Machine-learning estimates, not calculations

ML-r2SCAN+rVV10 predicts that a cubic BaNbO3(100)/half-Heusler niobium iron antimonide (110) stack (remark: this method failed a lab check: work of separation) has a work of separation of 2.03 J/m^2.
ML-r2SCAN+rVV10 predicts that a half-Heusler HoNiSb(110)/orthorhombic molybdenum trioxide (100) stack has a work of separation of 1.67 J/m^2.